# ML estimates for possibly hypothetical materials

| compound | space group | functional | imaginary part of the interband dielectric function at 1.5 eV |
|---|---|---|---|
| InHf5Te8 | R-3m | ML-DFT-r2SCAN | 11 |
| In₅Sc₄ | P6₃/mcm | ML-DFT-r2SCAN | 27 |
| Ba₉N₂Rh₂Sr₃ | C2/m | ML-r2SCAN+rVV10 | 9 |
| AlZn8SnPd2 | Cmcm | ML-DFT-r2SCAN | 36 |
| Ag₇Cu₄InY₄ | Fmmm | ML-DFT-r2SCAN | 18 |
| Pd2SnGe | P21/m | ML-DFT-r2SCAN | 25 |
| LaScTe₆ | Amm2 | ML-r2SCAN+rVV10 | 5.7 |
| Cu₂MgPt₂ | Immm | ML-DFT-r2SCAN | 18 |
| Ag₆Ga₅ | P1 | ML-DFT-r2SCAN | 36 |
| Au₂Zr | P6/mmm | ML-DFT-r2SCAN | 28 |
| Co₂CuFe₂V₅ | R3m | ML-DFT-r2SCAN | 32 |
| Sc2PtSb | I-4m2 | ML-DFT-r2SCAN | 17 |
| Pd3Fe4Ge2 | P-62m | ML-DFT-r2SCAN | 26 |
| Au₂Cu₃Sn | Fddd | ML-DFT-r2SCAN | 16 |
| Ag₂₃PtSn₆Zn₉ | P4 | ML-DFT-r2SCAN | 25 |
| HfIn7 | Fm-3m | ML-DFT-r2SCAN | 36 |
| In₃Ru₄Zr₂ | P3̄m1 | ML-DFT-r2SCAN | 26 |
| IrPtGe2 | P21/m | ML-DFT-r2SCAN | 17 |
| Fe₃La₈Rh₂Sn₁₀ | I4/mcm | ML-DFT-r2SCAN | 23 |
| BaAuZn | P213 | ML-DFT-r2SCAN | 17 |
| MgP₂Rh₅Sc | P4/mmm | ML-DFT-r2SCAN | 37 |
| PPdZr₂ | Fmmm | ML-DFT-r2SCAN | 23 |
| Sr2Hf2Al4Ru4Pt3 | P4/nmm | ML-DFT-r2SCAN | 17 |
| Al₃In₃Ni₈P₈ | P1̄ | ML-DFT-r2SCAN | 22 |
| Au₃In₂Mg₁₀Pd₅ | P4mm | ML-DFT-r2SCAN | 16 |
| Cu24Ge7Se | Imm2 | ML-DFT-r2SCAN | 20 |
| MgSb₄Sn₃Sr₂ | P4̄m2 | ML-DFT-r2SCAN | 11 |
| AlHfMoSc | F4̄3m | ML-DFT-r2SCAN | 23 |
| Cd₂Fe₃Zn | P4/mmm | ML-DFT-r2SCAN | 21 |
| B₂Co₃MgPd₂ | P4/nmm | ML-DFT-r2SCAN | 28 |
| Mg₄Nb₂S₁₀Te₃V | P4̄m2 | ML-r2SCAN+rVV10 | 3.0 |
| CCoNd₂ | Immm | ML-DFT-r2SCAN | 18 |